Estimated by a model fitted to DFT

P42/mnm Ti2N(110) deposited on Fm-3m Rh2P(111) by surrogate r2SCAN+rVV10 => work of separation per unit area 4.44 J/m²